Within an ML model of a dielectric-dependent hybrid + SOC, a β-Al0.75Ga1.25O3/β-Al0.75In0.5Ga0.75O3 heterostructure on β-Al0.75In0.25GaO3(001) (remark: this method failed a lab check) is found to have a valence-band offset (β-Al0.75Ga1.25O3 minus β-Al0.75In0.5Ga0.75O3) of -0.18 eV.